Formula & Symmetry & Case & Functional & Remark & Result \\
\hline
Au$_{2}$Bi$_{2}$Zr$_{6}$Mg$_{19}$ & #99 & - & ML-r²SCAN & - & imaginary part of the dielectric constant due to interband transitions at 3 eV 14 \\
Ga$_{3}$CuCa & #107 & - & ML-r²SCAN & - & minimum unscreened plasma frequency 6.1 eV \\
orthorhombic LaRh(111) grown on cubic ZnAl$_{2}$S$_{4}$(110), fit 2 & - & - & ML-r2SCAN+rVV10 & - & interface dipole -1.5 eV \\
AgPS & Pnma & Br on S's site & ML-r2SCAN with HSE06 band edges & further charges may be stable & transition level ε(+/0) measured down from the CBM 0.4 eV \\
ZnAg$_{2}$H$_{14}$C$_{12}$N$_{10}$ & #46 & - & ML-r2SCAN+rVV10 shifted to the HSE06 gap & - & predicted absorption onset energy minus bandgap 0.13 eV \\
AlCu$_{3}$La$_{4}$ & #25 & - & ML-r²SCAN & - & largest atom-resolved magnetic moment 0.09 Bohr magnetons \\
ZnCa$_{2}$Ge$_{2}$O$_{7}$ & #113 & - & ML-r2SCAN+U and HSE06 & - & maximum longitudinal piezoelectric voltage coefficient 22 mV m/N \\
AlFe2Co2NiSn2 & P21/m & - & ML-r²SCAN & - & lowest energy among non-FM spin configurations, referenced to FM 16 meV per magnetic atom \\